Approximate values from a learned model for possibly hypothetical materials (not calculations).

ScMg4In (C2/m); ML-r2SCAN; ħω_p: 4.47 eV
amorphous lanthanum aluminum phosphorus oxide (Al/(La+Al+P) = 0.23, P/(La+Al+P) = 0.22); ML-r2SCAN+rVV10 (remark: a learned potential made the glass); mass density: 5.00 g/cc